Estimates, from a fitted model

Columns: ML-estimated room-temperature resistivity [μΩ cm]; ML-estimated highest zone-center phonon frequency [THz]; ML-estimated Debye temperature [K]; ML-estimated formation enthalpy [eV/atom]; ML-estimated bulk modulus K [GPa]
Cu2Rh = 10.0 7.38 357 0.02 176
Ni0.99Co0.01Ge = 20.6 8.53 380 -0.30 142
Fe5B1.9P1.1 = 119 19.6 562 -0.37 203
Al9 Eu1 Fe2 (P6/mmm) = 95 12.3 444 -0.32 90
Er2 Mo1 = 78 5.44 202 -0.01 73
NiSe0.1Te0.9 = 65 6.97 253 -0.27 84
Hf0.8Ti0.2B2 = 10.5 25.6 764 -1.1 254
Ge7 Mo2 Pd12 = 148 8.01 257 -0.43 165
Ba3 Rh23 Si11 = 73 11.9 342 -0.78 172
As1 Nb1 Sn1 (P4/nmm) = 221 8.18 318 -0.45 127
Ce1 Hg1 Ho1 Tl1 = 78 3.79 151 -0.51 60
Co1 Ge3 Tm1 = 58 9.03 307 -0.54 107